Machine-learning estimates, not calculations

The complex formed by Zn at the B position and O at the N position in c-BN was studied in ML-predicted DFT-HSE06, where its pair binding energy (positive if bound) for E<sub>F</sub> at the VBM equals 1 eV.

W on Sn's site next to a vacancy of Sn in rutile SnO2 [P42/mnm] was studied in ML-predicted DFT-HSE06, where its pair binding energy (positive if bound) for W<sub>Sn</sub><sup>+2</sup> + V<sub>Sn</sub><sup>-3</sup> ⇌ (W<sub>Sn</sub>-V<sub>Sn</sub>)<sup>-1</sup> equals 3.96 eV.

Within ML-estimated DFT-HSE06, the complex formed by Mn in an interstitial position and substitutional N in diamond cubic Si (remark: shallow levels aren't counted) is found to have a (+1/0) donor level above the valence band of 0.54 eV.

Within surrogate DFT-r2SCAN, the Mn–vacancy pair moving on the Si sublattice in orthorhombic NiSi is found to have a migration barrier of 1.72 eV.

Fe<sub>i</sub> migration in rhombohedral YOF (2+ charge state) was studied in estimated DFT-HSE06, where its migration barrier equals 2.06 eV.

Within ML-DFT-HSE06, Ga on O's site next to a vacancy of O in cubic Y2O3 [Ia-3] is found to have a pair binding energy (positive if bound) for neutral defects of 1.99 eV.

Within estimated DFT-HSE06, the complex formed by N in an interstitial position and O at the Si position in 4H-SiC is found to have a pair binding energy (positive if bound) for neutral defects of 2.88 eV.

The complex formed by Mo at the Si position and Ca at the Si position in tetragonal ZrSiO<sub>4</sub> [I4<sub>1</sub>/amd] was studied in ML-estimated DFT-HSE06, where its pair binding energy (positive if bound) for Ca<sub>Si</sub><sup>-2</sup> + Mo<sub>Si</sub><sup>-1</sup> ⇌ (Ca<sub>Si</sub>-Mo<sub>Si</sub>)<sup>-3</sup> equals -0.41 eV.

The Ga–vacancy pair moving on the N sublattice in β-Si<sub>3</sub>N<sub>4</sub> (1+ charge state) was studied in ML-predicted DFT-r2SCAN, where its migration barrier equals 4.45 eV.

The complex formed by Ge at the Ga position and B at the Ga position in beta-Ga<sub>2</sub>O<sub>3</sub> was studied in surrogate DFT-HSE06, where its pair binding energy (positive if bound) for E<sub>F</sub> at the CBM equals 0.08 eV.

Within ML-estimated DFT-r2SCAN, P<sub>i</sub> migration in corundum Al<sub>2</sub>O<sub>3</sub> (3+ charge state) is found to have a migration barrier of 2.6 eV.

Within estimated DFT-HSE06, the complex formed by Ni at the Al position and Be at the Al position in wurtzite AlN [P6<sub>3</sub>mc] is found to have a pair binding energy (positive if bound) for Be<sub>Al</sub><sup>-1</sup> + Ni<sub>Al</sub><sup>-1</sup> ⇌ (Be<sub>Al</sub>-Ni<sub>Al</sub>)<sup>-2</sup> of -0.42 eV.

The complex formed by vanadium in an interstitial position and Zr at the Hf position in monoclinic HfO<sub>2</sub> was studied in ML-predicted DFT-HSE06 (remark: shallow levels aren't counted), where its (+3/+2) triple donor level above the valence band equals 2.46 eV.

Cu on B's site next to Sr on B's site in cubic BAs [F-43m] was studied in ML-estimated DFT-HSE06, where its pair binding energy (positive if bound) for Cu<sub>B</sub><sup>-1</sup> + Sr<sub>B</sub><sup>-1</sup> ⇌ (Cu<sub>B</sub>-Sr<sub>B</sub>)<sup>-2</sup> equals 0.12 eV.

The complex formed by an O vacancy and Zn at the Zr position in monoclinic ZrO<sub>2</sub> [P2<sub>1</sub>/c] was studied in estimated DFT-HSE06, where its pair binding energy (positive if bound) for neutral defects equals 7.09 eV.

Within surrogate DFT-HSE06, the complex formed by Te at the P position and Na at the Ga position in zinc-blende GaP is found to have a pair binding energy (positive if bound) for E<sub>F</sub> at the VBM of 0.58 eV.

F on O's site next to Na on Ti's site in anatase TiO2 [I41/amd] was studied in ML-DFT-HSE06, where its pair binding energy (positive if bound) for neutral defects equals 3.08 eV.

Within estimated DFT-HSE06, the complex formed by Nb at the W position and Ga at the W position in 2H-WS<sub>2</sub> (remark: shallow levels aren't counted) is found to have a (-2/-3) triple acceptor level above the valence band of 1.04 eV.

The complex formed by Li in an interstitial position and Co in an interstitial position in cubic MgO [Fm-3m] was studied in ML-estimated DFT-HSE06, where its pair binding energy (positive if bound) for Co<sub>i</sub><sup>+1</sup> + Li<sub>i</sub><sup>+1</sup> ⇌ (Co<sub>i</sub>-Li<sub>i</sub>)<sup>+2</sup> equals -0.29 eV.

Within estimated DFT-HSE06, the complex formed by Sr at the Hf position and Re at the Hf position in monoclinic HfZrO<sub>4</sub> [Pc] (alloy in an ordered configuration) is found to have a pair binding energy (positive if bound) for neutral defects of 4.86 eV.

N on C's site next to Pt on C's site in C [Fd-3m] was studied in estimated DFT-HSE06 (remark: shallow levels aren't counted), where its (+1/0) donor level above the valence band equals 1.82 eV.

Sr on Ga's site next to interstitial N in CuAu-I ordered InGaAs2 [P-4m2] (an ordered alloy) was studied in estimated DFT-HSE06, where its pair binding energy (positive if bound) for Sr<sub>Ga</sub><sup>-1</sup> + N<sub>i</sub><sup>0</sup> ⇌ (Sr<sub>Ga</sub>-N<sub>i</sub>)<sup>-1</sup> equals 0.26 eV.

Within surrogate DFT-r2SCAN, the O–vacancy pair moving on the Mo sublattice in bcc Mo is found to have a migration barrier of 1.32 eV.

Within surrogate DFT-HSE06, the complex formed by Ti at the Ga position and Sc at the Ga position in wurtzite GaN is found to have a pair binding energy (positive if bound) for Sc<sub>Ga</sub><sup>0</sup> + Ti<sub>Ga</sub><sup>0</sup> ⇌ (Sc<sub>Ga</sub>-Ti<sub>Ga</sub>)<sup>0</sup> of 0.13 eV.